Learned estimates of DFT results for real and hypothetical materials (not simulated directly):

According to ML-HSE06 + SOC, the Zn0.75Cd0.25S0.0625Te0.9375/In0.4375Al0.5625As0.9375Sb0.0625 heterojunction, strained to InP (001) (remark: this method failed a lab check) has a VBO (Zn0.75Cd0.25S0.0625Te0.9375 − In0.4375Al0.5625As0.9375Sb0.0625) of 0.30 eV.
According to an ML model of a learned potential, amorphous Si0.72La0.28O1.495N0.243 has a ρ of 3.65 g cm⁻³.